amorphous B48N40H8C4 at 2.497 g/cm³ / ML-r²SCAN+rVV10 (remark: a learned potential made the glass) / mean bond length ⟨d⟩ 1.513 angstrom
Nd1 O3 Sb1 (P-31c) / ML-r²SCAN+rVV10 / C12 54 GPa
Hf3 O8 Pb1 (P1) / ML-DFT-r2SCAN / magnitude of the hydrostatic piezoelectric strain constant 4.98 pC/N
NbMoIrNi (Pmmm) / ML-DFT-r2SCAN / unscreened intraband plasma energy 6.30 eV
CaLuAuO6 (P-31c) / ML-DFT-r2SCAN / r²SCAN bandgap excluding SOC 1.28 eV
Co3 Cu14 Hf9 In3 Ni7 (F-43m) / ML-DFT-r2SCAN / real part ε1 of the complex permittivity for 633 nm light -0.9
Ag1 Br4 Na3 (Pmn21) / ML-r²SCAN with spin–orbit coupling / r2SCAN band gap with spin-orbit coupling 3.32 eV
Mo1 Sc1 Si1 (Immm) / ML-DFT-r2SCAN / interband contribution to ε2 at 3 eV 17.1